Properties predicted by machine learning for materials that may not exist.

According to an ML model of a learned potential, melt-quenched amorphous Si–La–O–N (29.3 at.% Si, 7.3 at.% La, 50.7 at.% O and 12.7 at.% N) has a density of 3.34 g/cm³.